# Properties predicted by machine learning for known or invented materials

Calculations on potassium bromide (001) with a chromium (110) overlayer with ML-r2SCAN+rVV10 with HSE06 band edges yield an electron barrier of 1.41 eV.
Calculations on the interface of silver tantalate with SrTi<sub>0.25</sub>Ge<sub>0.75</sub>O<sub>3</sub> grown on KTaO<sub>3</sub>(001) with an ML model of a dielectric-dependent hybrid + spin-orbit coupling (remark: this method failed a lab check) yield an electron barrier from the first layer into the second of 0.22 eV.
With ML-r2SCAN meta-GGA, we obtain for amorphous alumina with a Mo<sub>3</sub>V overlayer (remark: a learned potential made the glass; this method failed a lab check) an effective work function of 3.96 eV.
With ML-HSE06 hybrid DFT, we obtain for K<sub>2</sub>Li<sub>2</sub>Sn<sub>2</sub>PbCl<sub>14</sub> (space group P-1, No. 2) an estimated band gap of 4.16 eV.